Neural-network predictions for possibly hypothetical materials:

AgSrAlTe₃ (space group Cc) by ML-r²SCANh -> static permittivity 11.5
Cs₄CaI₆ (space group R3̄c) by ML-r²SCAN and r²SCAN+rVV10 -> static permittivity 5.96
Cd(Zr₅H₃O₂N₂)(N₃) (space group P2₁/c) by ML-r²SCAN+D4 -> static permittivity 27.2
Li₂ZnSnSe₄ (space group I4̄) by ML-DFT-r2SCAN -> static permittivity 8.2